Estimates from a network trained on simulations for known or invented materials (not first-principles results).

trigonal Sc2Ti10Be2Ni3Rh15 (P-3m1)
functional: ML-r2SCAN
imaginary part of the relative permittivity at 633 nm: 20.4

orthorhombic ScNiRhIr (Pmmm)
functional: ML-r2SCAN
imaginary part of the relative permittivity at 633 nm: 22.6

Rh5Ga4 (I4/mmm)
functional: ML-r2SCAN
volumetric mass density: 10.6 g/cm^3

tetragonal Np4Pa2Mn3Pd3N3 (P-4m2)
functional: ML-r2SCAN
elastic stiffness C11: 184 GPa

hexagonal Rb2TcBr5F (P6_222)
functional: ML-r2SCAN shifted to the HSE06 gap
α_dir(589 nm): 0.0 per μm

hexagonal InCo2ScO6 (P-62m), at 300 K
functional: ML-r2SCAN
median lifetime of heat-carrying phonons: 16.6 ps

CsAc(SeO4)2 (P-3)
functional: ML-r2SCAN
energy of the next conduction band above the lowest one: 1.27 eV

ScRh5PbAu8 (P4/nmm)
functional: ML-r2SCAN
reflectivity (550 nm): 58.8 %

orthorhombic YMnNi3 (Cmcm)
functional: ML-r2SCAN
elastic stiffness C66: 58.0 GPa

hexagonal SrPd2Cu3 (P6/mmm)
functional: ML-r2SCAN
formation energy per atom including spin-orbit coupling: -0.31 eV per atom

tetragonal ZnP2 (P4_32_12)
functional: ML-r2SCAN
vibrational contribution to the free energy at 200 K: 34.8 meV per atom

K3Ni5GePd3O14 (P21212)
functional: ML-r2SCAN+U
Young's modulus: 135 GPa